# A fitted model's guesses for real and hypothetical materials

[ML-r2SCAN] Nb10GeSb6 in No. 162: transverse sound speed = 2.9 km/s
[ML-r2SCAN] Sc11Zn4Al9 in No. 65: transverse sound speed = 3.8 km/s
[ML-r²SCAN+U] VOF in No. 10: transverse sound speed = 4.0 km/s
[ML-r2SCAN] YScNiPt in F-43m: transverse sound speed = 2.1 km/s
[ML-r2SCAN] Y2MgSi2 in No. 127: transverse sound speed = 4.1 km/s
[ML-r2SCAN] DyPdSi in No. 62: transverse sound speed = 2.6 km/s
[ML-r²SCAN+rVV10] Re2N4Cl5 in No. 1: transverse sound speed = 1.3 km/s
[ML-r2SCAN] LiZrCrSe2S2 in No. 15: transverse sound speed = 2.5 km/s
[ML-r²SCAN+rVV10] CuCrP2Se6 in No. 163: transverse sound speed = 1.9 km/s
[ML-r²SCAN+rVV10] C16H14O4 in No. 4: transverse sound speed = 2.0 km/s
[ML-r²SCAN+rVV10] Nd2S5 in No. 63: transverse sound speed = 2.6 km/s
[ML-r2SCAN] VIn6Ga5SiNi in No. 65: transverse sound speed = 2.0 km/s